formula & space group & case & method & remark & result \\
\hline
ZnSe/In0.625Al0.3125Ga0.0625P heterostructure, coherently strained to (001)-oriented InP & - & - & ML-HSE06+SOC & this method failed a lab check & conduction band lineup (In0.625Al0.3125Ga0.0625P measured from ZnSe) 0.16 eV \\
monolayer GaS on Ir(111) & - & - & ML-r2SCAN+rVV10 & - & Wad (unrelaxed) 0.90 J/m² \\
Mn3Ga3Ni3SnRh3 & R3 & - & ML-r2SCAN meta-GGA & - & formation energy from the elements -0.43 eV per atom \\
C8H8O & P21/c, #14 & - & ML-evGW0 & - & estimated Eg 5.44 eV \\
HgZn3Si4As8 & P2221 & - & ML-HSE06 hybrid DFT & - & estimated Eg 1.53 eV \\
Al6GaAg2 & Immm, #71 & - & ML-r2SCAN meta-GGA & - & ωp 6.76 eV \\
Hf impurity in Rh at T = 500 K & - & - & ML-r2SCAN meta-GGA & - & Gibbs energy of GB segregation -0.37 eV \\
In3Cs4O2F15 & Pmm2, #25 & (110) surface plane & ML-r2SCAN meta-GGA & - & ionization energy 6.84 eV \\
Al(111) on LaScO3(001) (orthorhombic perovskite structure) & - & - & ML-r2SCAN+rVV10 & this method failed a lab check & work of separation W_sep 1.31 J/m² \\
P63/mmc Zr3Al3C5(0001) on F-43m CdS(110) & - & - & ML-r2SCAN+rVV10 with HSE06 band edges & this method failed a lab check & ΦBn 0.12 eV \\
amorphous As35Ga10S31Si16Te8 & - & - & ML-r2SCAN+D3 & a learned potential made the glass & estimated band gap excluding tail states 1.64 eV \\
Bi2CaLi4 & R-3m, #166 & - & ML-HSE06+D3 & - & formation energy from the elements -0.76 eV per atom \\
LaOF & R-3m, #166 & Al-for-La substitution & ML-r2SCAN with HSE06 band edges & further charges may be stable & E(1+/0) - E_VBM 1.33 eV \\
amorphous Ge17Mo60Nb23 & - & - & ML-r2SCAN meta-GGA & a learned potential made the glass & mass density ρm 9.10 g/cm3 \\
amorphous B21Bi33H22Mn24 (1.835 g/cm3) & - & - & ML-r2SCAN+rVV10 & a learned potential made the glass & energy of formation 0.11 eV per atom \\
ZnNiCaAs2 & I-4m2, #119 & - & ML-r2SCAN meta-GGA & - & compression modulus 74 GPa \\
amorphous Si0.73N0.27 (2.248 g/cm3) & - & - & ML-r2SCAN+rVV10 & a learned potential made the glass & energy of formation -0.25 eV per atom \\
WO2F2 & Cc, #9 & - & ML-r2SCAN+rVV10 & - & electron effective mass 1.03 m_0 \\
amorphous Mg0.38Si0.37Al0.2La0.05O1.495 & - & - & ML-r2SCAN meta-GGA & a learned potential made the glass & ΔEf -3.02 eV per atom \\
Nb4Ba5O15 & P-3c1, #165 & Ba diffusion via vacancies, ion charge: 2, path: the easiest & ML-r2SCAN on a learned potential's paths & - & migration energy barrier 0.92 eV \\
Si3Ir electrode on HfO2 & - & - & ML-r2SCAN meta-GGA & a learned potential made the glass; this method failed a lab check & gate electrode EWF 3.73 eV \\
Co3Ga4V6P6O39 & P-1, #2 & - & ML-r2SCAN+U+rVV10 & - & shear modulus 65 GPa \\
2H-CoSrO3 & - & - & ML-r2SCAN+U & - & effective hole mass 2.51 m_0 \\
Er2O6Te & P21/c, #14 & (100) surface plane & ML-r2SCAN meta-GGA & 4f levels left out & ionization energy 6.49 eV \\
monolayer InSe on Tl(0001) & - & - & ML-r2SCAN+rVV10 & - & Wad (unrelaxed) 0.40 J/m² \\
Ni2LaSrO6 & Fm-3m, #225 & - & ML-r2SCAN meta-GGA & - & formation energy from the elements -2.15 eV per atom \\
Pt2Ni6Zr4N5 & Pm-3m, #221 & (110) surface plane & ML-r2SCAN meta-GGA & - & workfunction 3.84 eV \\
VTaRu4 & Pmma & - & ML-r2SCAN meta-GGA & - & formation energy from the elements -0.25 eV per atom \\
Ta25PmC26 & Pmm2, #25 & - & ML-DFT (PBEsol) & 4f levels left out & estimated Eg 0.00 eV \\
amorphous Hf52Ti25Lu23 oxide & - & - & ML-r2SCAN+rVV10 & a learned potential made the glass & energy of formation -3.66 eV per atom \\
ZnCdSe (Zn content 68.75%)/ZnCdSe (Zn content 81.25%) heterostructure, coherently strained to (001)-oriented Zn0.0625Cd0.9375S & - & - & ML-HSE06+SOC & this method failed a lab check & valence band lineup (Zn0.6875Cd0.3125Se measured from Zn0.8125Cd0.1875Se) -0.03 eV \\
ordered Hg0.2Cd0.8Te & P21, #4 & - & ML-HSE06 hybrid DFT & - & estimated Eg 1.27 eV \\